Estimates for ideal, clean interfaces

ScB12(111) [Fm-3m]/TiW(100) [Fd-3m] [bcc (100)] junction
functional: ML-r²SCAN+rVV10
work of separation (WoS): 5.6 J/m²

CdS(11-20) [P6_3mc]/Na2HgO2(110) [I4/mmm] junction
functional: ML-r²SCAN+rVV10
work of separation (WoS): 0.5 J/m²

Au(111)–tetragonal zirconia-type HfO2(101) interface
functional: ML-r²SCAN+rVV10
remark: this method failed a lab check: a work of adhesion's change between two substrates
interfacial cleavage energy: 0.7 J/m²

CoSi2(110) [Fm-3m]/LaCu2(0001) [P6/mmm] junction
functional: ML-r²SCAN+rVV10
work of separation (WoS): 2.9 J/m²

Im-3m Mo(110) on R-3m HgIn(10-14)
functional: ML-r²SCAN+rVV10
work of separation (WoS): 2.6 J/m²

TaN(11-20) [P-6m2]/Pd4Se(100) [P-42_1c] junction
functional: ML-r²SCAN+rVV10
work of separation (WoS): 4.1 J/m²

Pt3Si(10-1) [C2/m]/BaAg5(11-21) [P6/mmm] junction
functional: ML-r²SCAN+rVV10
work of separation (WoS): 2.3 J/m²

CoAl(110) on ZrO2(110) (polar orthorhombic hafnia structure)
functional: ML-r²SCAN+rVV10
remark: this method failed a lab check: a work of adhesion's change between two substrates
interfacial cleavage energy: 1.8 J/m²

La(100) [Fm-3m]/AuZn(100) [Pm-3m] junction
functional: ML-r²SCAN+rVV10
work of separation (WoS): 3 J/m²

Lu2Ti2O7(100) [Fd-3m]/HfZrO4(001) [P2_1] [ferroelectric hafnia (100)] junction
functional: ML-r²SCAN+rVV10
work of separation (WoS): 2.1 J/m²

CoAl(110)–AlF3(11−20) interface
functional: ML-r²SCAN+rVV10
remark: this method failed a lab check: a work of adhesion's change between two substrates
interfacial cleavage energy: 0.5 J/m²

GaN(110) [F-43m]/ScPtSb(110) [F-43m] junction
functional: ML-r²SCAN+rVV10
work of separation (WoS): 2 J/m²